Approximate values from a learned model for possibly hypothetical materials

Compound	Space group	Case	Method	Remark	Result
Na(110)–BN(110) (zinc blende type) interface	-	-	ML-r2SCAN+rVV10	this method failed a lab check	separation work 0.53 J/m²
I in the Al matrix (T = 650 K)	-	-	ML-r²SCAN	-	ΔG_seg at grain boundaries -1.78 eV
triclinic ordered Ba₀.₂₅Sr₁.₇₅AgClO₂	#2	-	ML-r²SCAN	-	bulk modulus 57 GPa
Sr3IrCa	C2/m	-	ML-r²SCAN	-	plasma frequency ωp 2.25 eV
trigonal sodium gold zinc arsenide Na₃Au₂Zn₂As₄	#164	-	ML-r2SCAN+rVV10	-	modulus of rigidity 21.9 GPa
NdBO₃(011) (Pnma)/BN(0001) (P6₃/mmc) stack	-	-	ML-r2SCAN+rVV10 with HSE06 band edges	4f levels left out	valence band lineup (NdBO₃ measured from BN) 0.79 eV
Dy6YAl3Os2C8	R3m	-	ML-r²SCAN	-	plasma frequency ωp 1.72 eV
non-crystalline Zr₅₁Ge₃₁Te₁₀As₈	-	-	ML-r²SCAN	a learned potential made the glass	static k value 19.0
wurtz-stannite HgCu₂SiSe₄	-	V_Cu defect	ML-HSE	further charges may be stable	(0/1-) acceptor level above the valence band 0.04 eV
Mn5Ni6Ag5Ir4	P21	-	ML-r²SCAN	-	bulk modulus 163 GPa
rhombohedral Ti₂Mo₅ intermetallic	#166	paired Mo-on-Ti and Ti-on-Mo antisites, charge: 0	ML-r²SCAN	-	energy cost of swapping two nearby atoms 0.03 eV
Cu(110)/HfS₂ monolayer	-	-	ML-r2SCAN+rVV10	-	energy per unit area to separate the interface into unrelaxed slabs 1.13 J/m²
cubic zirconium calcium oxide ZrCaO₄	#212	-	ML-r²SCAN	-	estimated band gap 4.13 eV
monoclinic ordered W₀.₆Mo₀.₄O₃	#3	-	ML-r2SCAN+U and HSE06	-	ε∞ 4.63
monoclinic sodium platinum tin oxide Na₄PtSnO₆	#5	-	ML-HSE	-	estimated band gap 3.88 eV
MgCN₂(011̄2) (R3̄m)/K₂PtS₂(011) (Immm) stack, lattice match 2	-	-	ML-r2SCAN+rVV10 with HSE06 band edges	-	valence band lineup (MgCN₂ measured from K₂PtS₂) -1.69 eV